# Predictions of a model fitted to DFT for possibly hypothetical materials

[ML-r2SCAN+rVV10] BaFeS2(001) surface (Pnma, no. 62): VBM depth below vacuum = 4.19 eV
[ML-r2SCAN] ErAu2/CdTe(001): areal energy density of the interface = 0.18 J m⁻²
[ML-RPBE] La4PbSb3(01-18) surface (R-3m, no. 166): CO adsorption energy (RPBE) = -0.61 eV
[ML-r2SCAN+rVV10] Ni4Pd2I9Cl3 (Pbcn): hole effective mass mh* = 1.57 m_0
[ML-r2SCAN] Mn6Co6Ge9Bi2Se20 (C2/m), (10-1) surface: surface energy γ = 0.46 J m⁻²
[ML-r2SCAN+rVV10] 1L ZrS3/ZrSiSe interface: unrelaxed work of separation W_sep = 0.30 J m⁻²
[ML-r2SCAN+rVV10 with HSE06 band edges] Fm-3m NiSi2(111)/R-3m CdCl2(0001) interface, coincidence cell 2 (remark: this method failed a lab check): Ec − EF at the interface = 0.62 eV
[ML-r2SCAN] KInAg3P (P21/m, no. 11): B0 = 41.5 GPa
[ML-r2SCAN+rVV10] Ge15Si20Te17Se48 glass (remark: a learned potential made the glass): density = 3.98 g/cm3
[ML-r2SCAN] W2NiCu(01-1) surface (P1, no. 1): r2SCAN-calculated fluorine adsorption energy ΔE_F = -1.57 eV
[ML-r2SCAN+rVV10] Rb3Au3F8 (C2/c, no. 15): enthalpy of formation = -1.90 eV/atom
[ML-r2SCAN] La3Hg (R32): enthalpy of formation = -0.28 eV/atom
[ML-r2SCAN+rVV10] C2/c BiVO4(010) grown on P42/mnm IrO2(110), coincidence cell 3 (remark: this method failed a lab check): W_sep = 1.69 J m⁻²
[ML-r2SCAN] ScHf2Ti6N11 (P-1, no. 2): Drude plasma frequency = 3.15 eV
[ML-r2SCAN with HSE06 band edges] FeB4/diamond(111) (remark: this method failed a lab check): Ec − EF at the interface = 4.55 eV
[ML-r2SCAN+rVV10] Sb66Se34 glass (remark: a learned potential made the glass): density = 5.76 g/cm3
[ML-r2SCAN+rVV10] Ag2Ba2Te3 (R-3m): static k value = 13.1
[ML-r2SCAN+rVV10] Nd7Sm7Bi2Te24 (Cc, no. 9): conduction-band effective mass = 0.78 m_0
[ML-r2SCAN+rVV10 with HSE06 band edges] F-43m AlSb(110)/R-3m GeSb2Te4(0001) heterostructure, coincidence cell 2: VBO (AlSb relative to GeSb2Te4) = -0.06 eV
[ML-r2SCAN] BaYCuRe2Si2Ge5 (Fmmm, no. 69): shear modulus = 72 GPa
[ML-r2SCAN+rVV10] Hf(0001)/Pd2Si(10−11) (Fe2P type) interface (remark: this method failed a lab check): W_sep = 3.77 J m⁻²
[ML-r2SCAN+rVV10] Cu4TiTe4 (I-42m): enthalpy of formation = -0.31 eV/atom
[ML-r2SCAN+rVV10 with HSE06 band edges] R-3m NaHF2(01-12)/Pnnm FeAs2(010) heterostructure, coincidence cell 2: VBO (NaHF2 relative to FeAs2) = -4.66 eV
[ML-r2SCAN+rVV10] 47.5In2O3·33.3SnO2·11.7Al2O3·7.5Ga2O3 glass (remark: a learned potential made the glass): density = 6.28 g/cm3
[ML-r2SCAN] GdScO3 (Imma, no. 74): static k value = 37.0
[ML-r2SCAN] 61.2HfO2·29.5ZrO2·9.3K2O glass (remark: a learned potential made the glass): static relative permittivity εr = 17.8
[ML-r2SCAN+rVV10 with HSE06 band edges] P63/mmc MoS2(0001)/I-42d CuBSe2(101) heterostructure: VBO (MoS2 relative to CuBSe2) = -0.54 eV
[ML-r2SCAN] amorphous La67Si33 oxide (remark: a learned potential made the glass): static relative permittivity εr = 18.3
[ML-r2SCAN with HSE06 band edges] RhTe/β-Ga2O3(-201) (remark: this method failed a lab check): Ec − EF at the interface = 1.17 eV
[ML-r2SCAN+rVV10] AgInSe2(110) surface (I-42d, no. 122): surface energy γ = 0.47 J m⁻²
[ML-r2SCAN] WNi4/AlGaAs2(110): areal energy density of the interface = 0.90 J m⁻²
[ML-r2SCAN+rVV10] C2/m TaSb2(10-1) on Im-3m W(111) (remark: this method failed a lab check): W_sep = 2.81 J m⁻²